Properties predicted by machine learning for known or invented materials (not simulated directly):

* Ga$_{2}$BaO$_{4}$ (Fd$\bar{3}$m, cubic), Va$_{Ga}^{0}$, μ_Ga at the Ga-rich limit: ML-DFT-r2SCAN E$_{f}$ 7.4 eV
* P63mc BeO(10-10) on P42/mnm GeO2(101): ML-r2SCAN+rVV10 with HSE06 band edges VBM of BeO relative to GeO$_{2}$ -0.3 eV
* Sr$_{6}$BaZrB$_{6}$O$_{18}$ (R$\bar{3}$, rhombohedral), Va$_{O}$: ML-DD-RSH-CAM (remark: further charges may be stable) ε(−/0) − E$_{v}$ 7.0 eV
* bilayer Ta2MoS6: ML-r2SCAN+rVV10 (remark: this method failed a lab check) W$_{sep}$ 0.37 J m⁻²
* amorphous Si–Ti–Mg–O–N (21.1 at.% Si, 14.7 at.% Ti, 1.9 at.% Mg, 40.6 at.% O and 21.8 at.% N): ML-DFT-HSE06 (remark: a learned potential made the glass) estimated E$_{g}$ (with band tails) 3.0 eV
* Ga$_{4}$Au$_{2}$Ir (C2/m, monoclinic), (20$\bar{1}$) face: ML-r2SCAN+rVV10 surface formation energy 1.1 J m⁻²
* TeSeO$_{6}$ (P2$_{1}$/c, monoclinic): ML-DFT-HSE06 high-frequency dielectric constant ε$_{∞}$ 3.9
* amorphous Y$_{33.6}$Sc$_{6.4}$O$_{60}$: ML-r2SCAN+rVV10 (remark: a learned potential made the glass) per-atom formation energy -3.8 eV per atom
* HgBa$_{2}$Te$_{4}$O$_{10}$Br$_{2}$ (P$\bar{1}$, triclinic), T = 300 K: ML-r2SCAN+U lattice thermal conductivity κ$_{l}$ in the absence of isotopic disorder 1.0 W/m·K
* Fe3Co4Ga (P4/mmm), (001) surface: ML-RPBE E$_{ads}$(N) from RPBE -0.8 eV
* In$_{3}$Zn$_{4}$Ti$_{4}$Y$_{2}$Ca$_{5}$ (Fmmm, orthorhombic): ML-DFT-r2SCAN plasma frequency ω$_{p}$ 1.7 eV
* Zn$_{16}$NpBa$_{6}$PN$_{2}$ (Im$\bar{3}$m, cubic), Zn$_{i}$ migration, path: the easiest: ML-r2SCAN on a learned potential's paths migration barrier 0.3 eV
* Bi$_{4}$Li$_{2}$O$_{7}$ (C2/c, monoclinic): ML-DFT-r2SCAN modulus of rigidity (G) 17 GPa
* Cu$_{2}$BiLaO$_{2}$Se$_{2}$ (P4mm, tetragonal), Cl$_{O}$: ML-r2SCAN with HSE06 band edges (remark: further charges may be stable) ε(−/0) − E$_{v}$ 1.2 eV
* film of Pt$_{2}$Te$_{3}$ on Ge(001): ML-r2SCAN with HSE06 band edges (remark: this method failed a lab check) Schottky barrier to the conduction band 0.7 eV
* film of TiAl$_{3}$ on InAlAs$_{2}$(110): ML-r2SCAN with HSE06 band edges (remark: this method failed a lab check) Schottky barrier to the conduction band 0.4 eV
* Zr$_{4}$Ge$_{3}$Si (P2$_{1}$/m, monoclinic), one germanium and one silicon atom with their lattice sites swapped, charge: 0: ML-DFT-r2SCAN defect formation energy E$_{form}$ of a closely spaced antisite pair 0.1 eV
* C15 LuIr$_{2}$(100)/tetragonal PbTiO$_{3}$(100) interface: ML-r2SCAN+rVV10 (remark: this method failed a lab check) ideal work of separation 2.7 J m⁻²
* crystalline CrZrN$_{2}$ on an a-Al$_{2}$O$_{3}$ substrate, with 4.5 O/nm² at the interface: ML-DFT-r2SCAN (remark: a learned potential made the glass; this method failed a lab check) effective gate work function φ$_{m}$,eff 4.9 eV
* Fd-3m MgSc2S4(110) on Pmn21 Cu3AsS4(010): ML-r2SCAN+rVV10 (remark: this method failed a lab check) ideal work of separation 0.6 J m⁻²
* GaAs$_{1-x}$Sb$_{x}$ (x = 0.5625)/In$_{0.5}$Al$_{0.3125}$Ga$_{0.1875}$As interface, pseudomorphic on InP(001): ML-HSE06+SOC (remark: this method failed a lab check) CBM of In$_{0.5}$Al$_{0.3125}$Ga$_{0.1875}$As relative to GaAs$_{0.4375}$Sb$_{0.5625}$ -0.2 eV
* BiYSe (P4/nmm), neutral Y vacancy, Y-rich: ML-r2SCAN+rVV10 E$_{f}$ 4.4 eV
* Sr3Si2Sb4 (C2/c), (110) surface: ML-r2SCAN+rVV10 E$_{vac}$ − E$_{VBM}$ 4.0 eV
* film of YIr on 6H-SiC(0001): ML-r2SCAN with HSE06 band edges (remark: this method failed a lab check) Schottky barrier to the conduction band 1.1 eV